Neural-network predictions (not simulated directly)

We ran ML-r2SCAN with HSE06 band edges on Pr_Li in ZnLi2F4 (No. 91) (optimal growth conditions for forming the defect) (remark: further charges may be stable) and found that its formation energy with the Fermi level at midgap is 0.73 eV.
We ran ML-r2SCAN with HSE06 band edges on Co_Ga in Ga4SrO7 (No. 31) (optimal growth conditions for forming the defect) (remark: further charges may be stable) and found that its formation energy with the Fermi level at midgap is 0.77 eV.
We ran ML-r2SCAN+rVV10 with HSE06 band edges on interstitial H in Cu2Al2Te3Se (C2) (in the growth that favours it most) (remark: further charges may be stable) and found that its formation energy with the Fermi level at midgap is 1.36 eV.
When Te_P in CaAu3P7 (No. 11) (optimal growth conditions for forming the defect) is calculated with ML-r2SCAN with HSE06 band edges (remark: further charges may be stable), the formation energy with the Fermi level at midgap is 1.51 eV.
When Si on B's site in Mg3BN3 (P4/mmm) (in the growth that favours it most) is calculated with ML-r2SCAN with HSE06 band edges (remark: further charges may be stable), the formation energy with the Fermi level at midgap is 2.94 eV.
When In_Pt in PtMgIn2O6 (No. 14) (optimal growth conditions for forming the defect) is calculated with ML-r2SCAN with HSE06 band edges (remark: further charges may be stable), the formation energy with the Fermi level at midgap is 0.76 eV.
When Cr on Al's site in Cu2CdAl3PS5 (P-4) (in the growth that favours it most) is calculated with ML-r2SCAN with HSE06 band edges (remark: further charges may be stable), the formation energy with the Fermi level at midgap is 1.20 eV.
We ran ML-r2SCAN+rVV10 with HSE06 band edges on In on Ga's site in LaIn2GaS6 (P21/m) (in the growth that favours it most) (remark: further charges may be stable) and found that its formation energy with the Fermi level at midgap is 0.30 eV.